crystal, space group, functional, energy by which FM order is favored over the best competing order [meV per magnetic atom]
Re3O5, Pm, ML-DFT (r2SCAN), -9